Neural-network predictions for materials that may not exist (not simulated directly):

La2Ir3Al9 intermetallic [Cmcm, orthorhombic], (0 2 3)-oriented surface by ML-r²SCAN => E_vac − EF 3.57 eV